Surrogate-model predictions

ML-HSE predicts that S migration by the vacancy mechanism in CaF2 in Fm-3m (fluorite-type, on F's site, paired with a vacancy of F, charge -2) has a migration barrier of 3.03 eV.
surrogate r²SCAN predicts that vanadium migration by the interstitial mechanism in ZrO2 in P21/c (monoclinic, charge +4) has a migration barrier of 2.18 eV.
estimated HSE gives scandium hopping between interstitial positions in monoclinic hafnium(IV) oxide (q=+1) a migration barrier of 2.41 eV.
surrogate r²SCAN gives tellurium-vacancy-assisted migration of tellurium-site sulfur in zinc-blende cadmium(II) telluride (q=+2) a migration barrier of 1.38 eV.
ML-HSE gives phosphorus hopping between interstitial positions in zinc-blende ZnSe (q=+3) a migration barrier of 1.54 eV.
ML-predicted HSE predicts that Sb migration by the vacancy mechanism in ZnS in F-43m (zinc-blende, on Zn's site, paired with a vacancy of Zn, charge -1) has a migration barrier of 1.69 eV.
surrogate HSE predicts that bromine hopping between interstitial positions in diamond-cubic elemental silicon (q=-1) has a migration barrier of 1.24 eV.
ML-estimated r²SCAN predicts that O migration by the interstitial mechanism in AlAs in F-43m (zinc-blende, charge -2) has a migration barrier of 2.08 eV.
ML-r²SCAN predicts that silicon-vacancy-assisted migration of silicon-site silver in orthorhombic nickel monosilicide has a migration barrier of 1.94 eV.
ML-estimated r²SCAN predicts that oxygen hopping between interstitial positions in zinc-blende gallium monoarsenide (q=0) has a migration barrier of 1.92 eV.
surrogate r²SCAN predicts that Ni migration by the interstitial mechanism in Cu2O in Pn-3m (cuprite, charge +3) has a migration barrier of 0.72 eV.
ML-r²SCAN predicts that arsenic hopping between interstitial positions in bulk 2H-tungsten(IV) sulfide (q=+1) has a migration barrier of 0.99 eV.
surrogate r²SCAN gives titanium hopping between interstitial positions in zinc-blende boron monoarsenide (q=+2) a migration barrier of 2.64 eV.
ML-predicted r²SCAN predicts that oxygen-vacancy-assisted migration of oxygen-site arsenic in θ-aluminum(III) oxide (q=-1) has a migration barrier of 4.22 eV.
ML-predicted HSE gives silicon-vacancy-assisted migration of silicon-site tungsten in 4H-carborundum (q=+1) a migration barrier of 5.49 eV.
estimated r²SCAN predicts that sulfur hopping between interstitial positions in ordered zinc-blende Si₀.₅Ge₀.₅ (q=+2) has a migration barrier of 1.37 eV.